ML-r2SCAN+rVV10 gives Al(NO3)2F [P4bm] (remark: without LO-TO splitting) a highest Γ-point phonon frequency of 1678 cm^-1.